Formula; Symmetry; Method; High-frequency dielectric constant
AgCrHfS4; P2; ML-HSE06; 7.84
magnesium germanium nitride (MgGeN2); Pna21; ML-r2SCAN; 4.61